Rough figures, taken from calculations and perturbed at random.

In the approximate HSE06 description of a vacancy on the arsenic sublattice in ZB GaAs (remark: v_As can rearrange into a lower defect), the metastable donor ionization energy (+/0) is -0.1 eV.
Entry for a carbon dopant on a nitrogen site complexed with a carbon dopant on a boron site in zinc-blende BN (remark: at or just beyond a band edge in HSE06): approximate r2SCAN ε(0/2-) − Ev = about 5.7 eV.
With approximate HSE06, the energy change on moving the impurity from the interior of GaAs to the interior of AlAs for the AlAs/GaAs(001) heterojunction with an interfacial F interstitial (1.56 x 10^14 cm^-2) is about -0.79 eV.
When amorphous Si0.9Hf0.1O2/4H-SiC (remark: a learned potential made the glass; this method failed a lab check: barrier for electrons) is treated with approximate r2SCAN with hybrid band edges, the electron injection barrier is 2.58 eV.
Q: What is the approximate HSE06 E_bind (neutral defects, energy cost of separating the pair) for a phosphorus dopant on a silicon site complexed with a phosphorus dopant on a silicon site in zinc-blende SiC? A: about -0.41 eV.
The approximate r2SCAN+rVV10 with HSE06 band edges result for the ΔEv (PdSe relative to HgCdO2) of P42/mbc PdSe(110) on C2/m HgCdO2(11-1) is about 0.3 eV.
As for an As2Se3(010) [P2_1/c]/HoNiSb(110) [F-43m] heterostructure (remark: 4f levels left out), the ΔEc (As2Se3 relative to HoNiSb) with approximate r2SCAN+rVV10 with HSE06 band edges comes out at about 0.9 eV.
For a NiFe2O4(100) [Imma] [spinel (110)]/LiAlSi(110) [F-43m] heterostructure, approximate r2SCAN+rVV10 with HSE06 band edges gives the ΔEc (NiFe2O4 relative to LiAlSi) as about 0.83 eV.
If you need the shift in band alignment of In0.5Al0.5As with respect to In0.5Ga0.5As for P substituting for As at the In0.5Al0.5As/In0.5Ga0.5As(001) heterointerface (1.44 x 10^14 cm^-2), approximate HSE06 gives about -0.02 eV.
Going by approximate r2SCAN, the interface segregation energy with respect to a bulk-like site in In0.25Ga0.75N for Al substituting for Ga or In at the In0.25Ga0.75N/GaN(0001) interface (0.71 x 10^14 cm^-2) should be about 0.0 eV.
Turning to Sc in place of Al or Ga at the interface of AlAs on GaAs(001) (0.78×10¹⁴ per cm²), the approximate r2SCAN interface segregation energy with respect to a bulk-like site in AlAs amounts to 0.06 eV.
We consider a germanium dopant on a zirconium site complexed with a fluorine dopant on an oxygen site in baddeleyite (ZrO2), for which the approximate r2SCAN minimum energy found with respect to the nearest pair for charge +1 and defect–defect distance 4.91 Å is about -0.1 eV.
For vanadium interstitial migration in diamond-cubic C (neutral, unpaired electrons: 1), approximate r2SCAN gives the Em (3D) as about 2.0 eV.
Approximate r2SCAN predicts the mean segregation energy ΔE_seg per point defect for the Mo Σ7(123) GB with interstitial S at site 1 and substitutional Cl at the large-volume site to be -2.59 eV.
Modelling arsenic occupying the silicon site at the interface of GaP grown on (001)-oriented silicon (1.69 x 10^14 cm^-2) with approximate HSE06, one finds that the energy of the substitutional solute deep inside the Si region, relative to the primary interface site is 0.18 eV.
We report the approximate HSE06 E_bind (neutral defects, energy cost of separating the pair) for a phosphorus dopant on a silicon site complexed with a lanthanum dopant on a hafnium site in HfSiO4 (I4_1/amd) as about 6.67 eV.
Based on approximate HSE06, the Ec − ε(2-/4-) for a vacancy on the silicon sublattice complexed with a tin dopant on a silicon site in low quartz (SiO2) (remark: Sn_Si–v_Si(-2) can rearrange into a lower defect; Sn_Si–v_Si(-2) may not be converged; Sn_Si–v_Si(-4) may not be converged; Sn_Si–v_Si can rearrange into a lower defect) is estimated at 2.53 eV.
